{"formula": "Ge3La6S14", "sg": "R-3c", "xc": "ML-r²SCAN", "electron effective mass [electron masses]": 3.0}
{"formula": "Gd6Li4O39Ta2Te12", "sg": "C2/c", "case": "T/K = 300", "xc": "ML-r²SCAN", "isotopically pure lattice thermal conductivity [W/(m K)]": 1.40}
{"formula": "C16H24Cl4CuO2", "sg": "C2", "xc": "ML-r²SCAN+rVV10", "hole mass [m_e]": 14.2}
{"formula": "Au3Cl18Ga2Na3", "sg": "C2/c", "xc": "ML-r²SCAN+rVV10", "hole mass [m_e]": 9.9}
{"formula": "NaSnS3", "sg": "P-1", "xc": "ML-r²SCAN+rVV10", "formation energy [eV per atom]": -0.73}
{"formula": "hafnium germanate", "sg": "Pc", "case": "T/K = 300", "xc": "ML-r²SCAN", "isotopically pure lattice thermal conductivity [W/(m K)]": 7.6}
{"formula": "amorphous 38.9Al2O3-61.1TiO2 (mol%)", "xc": "ML-r²SCAN+rVV10", "remark": "a learned potential made the glass", "formation energy [eV/atom]": -3.26}
{"formula": "Ba0.5Sr0.5HfO3/KTa0.5Nb0.5O3 on SrZr0.5Hf0.5O3(001)", "xc": "an ML model of a dielectric-dependent hybrid+SOC", "remark": "this method failed a lab check", "hole barrier from the first layer into the second [eV]": -0.59}
{"formula": "Cr3NiSi4", "sg": "R3", "xc": "ML-r²SCAN", "estimated band gap [eV]": 0.00}
{"formula": "Nb3Rh in contact with AlAs (110)", "xc": "ML-r²SCAN", "interface energy [J/m²]": 0.90}
{"formula": "BaGaLiMgN4Si(100) slab", "sg": "P4_2", "xc": "ML-r²SCAN+rVV10", "surface energy [J/m²]": 1.34}
{"formula": "B2BaPd2", "sg": "I4/mmm", "case": "migration of the B vacancy, path: the easiest", "xc": "ML-r²SCAN on a learned potential's paths", "migration barrier [eV]": 2.38}
{"formula": "Th4Mn8Ga4Ge3Sb", "sg": "Fddd", "case": "Th and Mn on each other's sites, charge: 0", "xc": "ML-r²SCAN", "energy to exchange two nearby atoms [eV]": 2.04}
{"formula": "GeW5", "sg": "P4/nmm", "xc": "ML-r²SCAN", "shear modulus [GPa]": 137}
{"formula": "Ge/ZnS0.125Se0.625Te0.25 on GaAs(001)", "xc": "ML-HSE06+SOC", "remark": "this method failed a lab check", "hole barrier from the first layer into the second [eV]": 1.08}
{"formula": "Ti2PoO6", "sg": "Pbcn", "case": "interstitial Ti", "xc": "ML-HSE", "remark": "further charges may be stable", "transition level above valence band (+1/0) [eV]": 3.34}
{"formula": "AsCdClZn(120) slab", "sg": "Pna2_1", "xc": "ML-r²SCAN", "ionization energy [eV]": 5.55}
{"formula": "Ta2Ge", "sg": "I4/mcm", "case": "(100) surface", "xc": "ML-GGA-PBEsol", "surface energy [J/m²]": 2.55}
{"formula": "Hf6Mg6Al2Se3N12", "sg": "I-4", "case": "at 300 K", "xc": "ML-r²SCAN", "isotopically pure lattice thermal conductivity [W/(m K)]": 12.5}
{"formula": "In12Na12Pb12Se37", "sg": "P1", "xc": "ML-HSE", "estimated band gap [eV]": 1.56}
{"formula": "Rh2Pt6VGa3", "sg": "R3m", "case": "(11-20) surface", "xc": "ML-r²SCAN", "surface energy [J/m²]": 1.82}
{"formula": "a-As62Sb15Se23", "xc": "ML-r²SCAN+D3", "remark": "a learned potential made the glass", "estimated gap without tail states [eV]": 1.26}
{"formula": "RhTe3Ti4", "sg": "P2/c", "xc": "ML-r²SCAN+rVV10", "plasma frequency [eV]": 1.47}
{"formula": "Ca2Ge3Hf2O40P10Sr3", "sg": "P-1", "xc": "ML-r²SCAN", "hole mass [m_e]": 13.4}